Neural-network predictions for known or invented materials (not simulated directly):

| compound | symmetry | theory | resistivity ρ at 300 K [μΩ·cm] |
|---|---|---|---|
| Ru8Co4Mg3Tb3 | F-43m, no. 216 | ML-PBEsol | 81 |